Properties predicted by machine learning for possibly hypothetical materials

cubic Zn$_5$Fe$_3$Cu$_4$Mo$_{18}$Ru$_4$ (Pm$\bar{3}$); ML-r²SCAN; logarithmic volume derivative of the magnetic moment 1.74